Surrogate-model predictions

Task: estimate the ML-predicted HSE06 result for one Ge atom in place of a host B atom paired with Al at a site normally held by B at nearest-neighbour distance in bulk hexagonal BN (remark: shallow levels aren't counted).
Answer: transition level above valence band (+1/-1) 3.22 eV

Task: estimate the ML-estimated HSE06 result for B on Hf's site next to N on O's site in Hf0.5Zr0.5O2 in hafnia's polar orthorhombic form, with Hf and Zr in alternate (001) planes (remark: shallow levels aren't counted).
Answer: +1/-2 level relative to the VBM 2.5 eV